Estimates, from a fitted model

For each compound: ML-estimated band gap [electronvolts]; ML-estimated volume per atom [Å^3]
Sr0.4Eu1.6GeSe4, 1.77 28
F-43c Li4TiSe4, 2.17 22
CuCoAlO4, 1.50 9.4
BeAlSiO5F0.04H0.96, 8.25 8.7
YRbSe2, 3.23 30
K1.95Rb0.05ZnSe2, 3.32 30
Cmcm BaKAgSe3, 1.33 30
Tm2Ge5O13, 4.91 11.5
RbLiZrTe3, 0.83 32
GaAs0.08Sb0.92, 0.66 28
Tl0.93In0.9Sn0.07Se2, 1.56 28
Sr2ScMn0.15Pt0.85O6, 1.26 12.6
K2Zn3O4, 3.38 14.5
GdP3H6O9, 7.19 11.2
SrFe2(P2S7)2, 1.99 22
Br0.99PbSe0.01, 1.57 32
P4H6IrC5ClO2, 3.19 14.4
FeP4O10, 3.76 12.9
FeSbSe2O, 0.95 21
Mn6B2H2IBr3, 2.04 17.5
Cs2TiSnSe4, 1.58 34
BaAs0.15P0.85S3, 3.41 26
RbDy1.4La0.6CuS4, 2.01 24
NaSmSe2, 2.85 26